Neural-network predictions (not simulated directly)

formula; symmetry; system; theory; result
AlP(110)–ErPt3 interface; -; -; ML-r2SCAN; interface energy 0.43 J/m²
Fe1 O1 Pd1 Te1 (1110) surface; I-4m2; -; ML-PBEsol; work function 4.70 eV
Nb3Co5Sb5; C2; -; ML-r2SCAN; predicted band gap 0.00 eV
Al1 Pa1 S4; I41/amd; at 300 K; ML-r2SCAN+rVV10; isotopically pure lattice thermal conductivity 5.4 W/(m K)